Formula & Space group & Method & Result \\
\hline
YAl2Ge & P21/m & ML-r²SCAN & interband ε2 (1.25 eV) 33 \\
ordered Ba$_{0.5}$Sr$_{0.5}$AgTeH & No. 8 & ML-r²SCAN & formation energy with spin-orbit coupling -0.9 eV/atom \\
Fm-3m CeO2(110) on P21/c Pb2O3(10-1) & - & ML-r2SCAN+rVV10 & interface dipole -1.0 eV \\
yttrium metaphosphate & No. 20 & ML-r²SCAN & mean longitudinal polar phonon 67 meV \\